Estimates, from a fitted model

For each compound: ML-estimated compression modulus [GPa]; ML-estimated highest zone-centre phonon frequency [cm⁻¹]; ML-estimated atomic volume [Å³]; ML-estimated thermal conductivity κ [W/(m K)]
Fe1.79Ti1.21O4, 148 677 10.99 3.4
InKO2, 98 485 14.34 5.9
Al0.1Ga1.9O3, 186 782 10.43 8
HgCoO2, 121 662 12.65 8
K3B2As3H2O13, 38.6 1726 13.10 2.0
Na2MgSeBr8, 14.8 277 30.3 0.57
Y2HfO5, 148 740 14.15 5.3
BaTe1.9O6S0.1, 72 879 14.96 1.4
Tl2Se3, 22.2 221 28.1 0.54
TiS0.15Te2.85O8, 40.8 921 13.98 1.5
Fe0.95Mn0.045Ca0.0002Mg0.0048CO3, 118 1451 9.89 4.2
AlNiFe, 138 358 12.36 25
Ga12Os4La, 125 283 17.13 5.7
RhMnBr, 45.7 257 19.71 7.1
Te5Ni19P12, 129 385 13.94 16
Ir0.51Cs0.49, 26.6 237 35.8 8
Li15C4, 30.8 701 13.44 8
Rh0.3Au0.7, 190 180 15.87 61
GdNO3, 77 1193 12.73 2.0
Mo5SiC2, 285 668 12.48 18
Nd0.8Sm0.2CeI4, 21.5 165 38.4 0.57
Mg2V5CoO16, 70 962 13.05 2.8
Tb2Fe0.03Mn0.97NiO6, 185 643 10.97 2.7
SbS2, 29.3 427 23.6 2.0
Sc5As2Rh, 90 295 19.62 2.4
Ba0.05Sr2.95Cr2O8 [R-3m], 87 852 14.04 1.7
Al0.4Fe0.6O2H, 154 1907 8.35 6.2
Ba5.52Cr2Hg0.48S10, 46.5 426 26.4 0.75
RuZn2, 152 252 13.85 29
AgZn2AlS4, 75 446 20.3 1.7
Re0.88Ru0.12, 365 172 14.55 40
In4YbGe, 51 170 25.0 17